Neural-network predictions for real and hypothetical materials:

Calculations on LiI·H2O in Pmma with ML-DD-r2SCANH with spin-orbit coupling yield an estimated VBM–CBM gap of 6.40 eV.
With ML-r2SCAN+rVV10, we obtain for SrMgF4 in Cmc21 an εs of 10.5.